Output of a DFT surrogate for real and hypothetical materials

We ran ML-r2SCAN on the (11-20) surface of TlGaTe3 (space group P61) and found that its ionization energy is 5.1 eV.
When Si34.7Sr5.7O28.6N31 glass is calculated with ML-r2SCAN with HSE06's shift (remark: a learned potential made the glass; this method failed a lab check), the predicted Tauc gap is 5.0 eV.